{"compound": "Bi2S3(11-20) slab", "space_group": "P6_3mc, hexagonal", "method": "ML-DFT (r2SCAN)", "surface energy [J m⁻²]": 0.40}
{"compound": "Na2ZnSi2S6", "space_group": "Cc", "system": "(010) surface", "method": "ML-r2SCAN+rVV10", "surface energy [J m⁻²]": 0.49}
{"compound": "TiSiO4(201) slab", "space_group": "P-42_1m, tetragonal", "method": "ML-r2SCAN+rVV10", "surface energy [J m⁻²]": 1.20}
{"compound": "Tb2Nb2In", "space_group": "Cmmm", "system": "(061) surface", "method": "ML-DFT (r2SCAN)", "surface energy [J m⁻²]": 1.35}
{"compound": "Zn9Li6Si5Te18S4(001) slab", "space_group": "P1, triclinic", "method": "ML-DFT (r2SCAN)", "surface energy [J m⁻²]": 0.34}
{"compound": "Sn3Gd4N4(11-1) slab", "space_group": "P2/m, monoclinic", "method": "ML-DFT (r2SCAN)", "surface energy [J m⁻²]": 0.77}
{"compound": "Mn3CaP2(20-1) slab", "space_group": "C2/m, monoclinic", "method": "ML-DFT (r2SCAN)", "surface energy [J m⁻²]": 1.07}
{"compound": "Pt2CoIn(112) slab", "space_group": "Cmcm, orthorhombic", "method": "ML-DFT (r2SCAN)", "surface energy [J m⁻²]": 1.35}
{"compound": "Ni10Ga12Sc2B6As(010) slab", "space_group": "Cm, monoclinic", "method": "ML-DFT (r2SCAN)", "surface energy [J m⁻²]": 1.47}
{"compound": "SnHf7Ca2O18(100) slab", "space_group": "I-4, tetragonal", "method": "ML-DFT (r2SCAN)", "surface energy [J m⁻²]": 1.52}
{"compound": "CdAgF3(011) slab", "space_group": "Cmcm, orthorhombic", "method": "ML-r2SCAN+U", "surface energy [J m⁻²]": 0.47}
{"compound": "Sn2BaTe3(100) slab", "space_group": "C2/c, monoclinic", "method": "ML-r2SCAN+rVV10", "surface energy [J m⁻²]": 0.31}